Predictions of a model fitted to DFT (not simulated directly)

[ML-r2SCAN] SrLa2MgCo (P4/mmm): incompressibility = 35 GPa
[ML-r2SCAN] Ag2CuHf6 (Immm): incompressibility = 120 GPa
[ML-r2SCAN] LaHfO2 (P4/mmm): incompressibility = 162 GPa
[ML-r2SCAN] LaSF (P4/nmm): incompressibility = 97 GPa